Surrogate-model predictions

HfO2 in Pca21, interstitial N atom carrying total charge -3, polar orthorhombic
functional: surrogate r2SCAN
kinetic barrier to long-range diffusion: 1.32 eV